{"formula": "Hf25S52", "sg": "P-3", "xc": "ML-rev-vdW-DF2", "predicted Eg [eV]": 0.0}